At the ML-r2SCAN level, PdNi5Ta2 (P4/mmm) shows a bulk modulus of 237 GPa.
According to ML-r2SCAN, Ta4LaC5 (I4/m) has a bulk modulus of 259 GPa.